* monoclinic Ag2In2GeS6 (Cc): ML-r2SCAN+rVV10 estimated band gap Eg 1.36 eV
* orthorhombic BaNi2Rh (Pmmn): ML-DFT (r2SCAN) estimated band gap Eg 0.00 eV
* rhombohedral Hf7Al2C5 (R-3m): ML-DFT (r2SCAN) estimated band gap Eg 0.00 eV
* monoclinic MgCl2·2H2O (C2/m): ML-r2SCAN+rVV10 estimated band gap Eg 5.98 eV